Estimates, from a fitted model

For each compound: ML-estimated band-gap energy [electron volts]; ML-estimated static dielectric constant
Al0.01Cr2Cd0.99Se3.95 1.3 11.9
Sm2Hf2Te2O5 1.7 22.4
MgCdGeS4 3.1 9.0
NdPrS3 2.2 20.4
Cs2Pt(ClO3)6 (R-3) 3.3 5.01
Ba6In2FeSe8Cl5 1.9 11.1
BiH6C10F 1.8 4.99
CaVTeCl 1.2 10.4